# Properties predicted by machine learning for known or invented materials

In0.75Ga0.25As0.4375P0.1875Sb0.375/In0.8125Al0.1875As0.75Sb0.25 on GaAs0.125Sb0.875(001)
functional: ML-HSE06 with spin–orbit coupling
remark: this method failed a lab check
CBO (In₀.₈₁₂₅Al₀.₁₈₇₅As₀.₇₅Sb₀.₂₅ relative to In₀.₇₅Ga₀.₂₅As₀.₄₃₇₅P₀.₁₈₇₅Sb₀.₃₇₅): 0.02 eV

Cd₀.₂₅Mg₀.₇₅S₀.₈₇₅Se₀.₁₂₅/germanium interface on a (001) Si₀.₂₅Ge₀.₇₅ substrate
functional: ML-HSE06 with spin–orbit coupling
remark: this method failed a lab check
CBO (Ge relative to Cd₀.₂₅Mg₀.₇₅S₀.₈₇₅Se₀.₁₂₅): -0.10 eV

Zn₀.₈₁₂₅Mg₀.₁₈₇₅Te/In₀.₉₃₇₅Al₀.₀₆₂₅As₀.₆₈₇₅Sb₀.₃₁₂₅ interface on a (001) AlSb substrate
functional: ML-HSE06 with spin–orbit coupling
remark: this method failed a lab check
CBO (In₀.₉₃₇₅Al₀.₀₆₂₅As₀.₆₈₇₅Sb₀.₃₁₂₅ relative to Zn₀.₈₁₂₅Mg₀.₁₈₇₅Te): -1.40 eV

Zn0.125Cd0.875S0.125Se0.875/In0.75Al0.25As on Hg0.3125Cd0.6875S(001)
functional: ML-HSE06 with spin–orbit coupling
remark: this method failed a lab check
CBO (In₀.₇₅Al₀.₂₅As relative to Zn₀.₁₂₅Cd₀.₈₇₅S₀.₁₂₅Se₀.₈₇₅): 0.19 eV

GaAs₀.₃₁₂₅Sb₀.₆₈₇₅/In₀.₂₅Al₀.₇₅P interface on a (001) GaAs substrate
functional: ML-HSE06 with spin–orbit coupling
remark: this method failed a lab check
CBO (In₀.₂₅Al₀.₇₅P relative to GaAs₀.₃₁₂₅Sb₀.₆₈₇₅): -0.26 eV

Zn0.5Cd0.5S/Zn0.5625Cd0.4375S on Ge(110)
functional: ML-HSE06 with spin–orbit coupling
remark: this method failed a lab check
CBO (Zn₀.₅₆₂₅Cd₀.₄₃₇₅S relative to Zn₀.₅Cd₀.₅S): 0.04 eV

In₀.₁₈₇₅Al₀.₈₁₂₅N/Al₀.₇₅Ga₀.₂₅N interface on a (101̄0) GaN substrate
functional: ML-HSE06 with spin–orbit coupling
remark: this method failed a lab check
CBO (Al₀.₇₅Ga₀.₂₅N relative to In₀.₁₈₇₅Al₀.₈₁₂₅N): 0.53 eV

Zn₀.₅₆₂₅Cd₀.₄₃₇₅Se/GaAs₀.₅Sb₀.₅ interface on a (001) InP substrate
functional: ML-HSE06 with spin–orbit coupling
remark: this method failed a lab check
CBO (GaAs₀.₅Sb₀.₅ relative to Zn₀.₅₆₂₅Cd₀.₄₃₇₅Se): 0.21 eV